Calculated results with some random noise added

approximate HSE06 gives Nb on Hf's site next to Si on Hf's site in monoclinic HfO2 a -2/-3 level, VBM-referenced of 4.78 eV.